Learned estimates of DFT results (not first-principles results)

compound  space group  theory  predicted band-gap energy [eV]
Sc3Ti2B4N3  P63mc, #186  ML-HSE06  0.00
K2CaTa2O7  I4/mmm, #139  ML-HSE06  3.56